CsGaI4 (P21/c) | ML-r²SCAN + SOC | magnitude of the valence-band spin splitting: 0.00 meV
Sr6Rh2AsI3 (C2/m) | ML-r²SCAN + SOC | magnitude of the valence-band spin splitting: 0.00 meV